{"formula": "andalusite-type Al2GeO5", "xc": "ML-r2SCAN", "predicted energy band gap [eV]": 4.49}
{"formula": "(101) YTi4N4 surface", "sg": "C2/m, no. 12", "xc": "ML-r2SCAN", "γ_surf [J m-2]": 1.51}
{"formula": "ZnHgHF3", "sg": "C2/m", "xc": "ML-r2SCAN", "formation energy per atom [eV atom⁻¹]": -1.71}
{"formula": "glassy B0.51Co0.46W0.03", "xc": "ML-r2SCAN", "remark": "a learned potential made the glass; the modulus is about 15% above a fully relaxed glass's", "Young modulus [GPa]": 235}
{"formula": "CsBiMnCl6", "sg": "P312, no. 149", "xc": "ML-r²SCAN+U+rVV10", "electron effective mass m* [m_e]": 1.40}
{"formula": "V3Ge on AlGaN2(000-1)", "xc": "ML-r²SCAN with HSE06 band edges", "remark": "this method failed a lab check", "n-type Schottky barrier height [eV]": 1.82}
{"formula": "Ni2ZnO3", "sg": "Fdd2", "xc": "ML-r2SCAN", "mh [m_e]": 2.27}
{"formula": "a-SiO2/a-HfO2 heterostructure with a ternary oxide interlayer of 75 cation% Lu and 25 cation% La", "xc": "ML-r2SCAN", "remark": "a learned potential made the glass; this method failed a lab check; the HfO2 is largely crystalline", "ΔVth [V]": -0.348}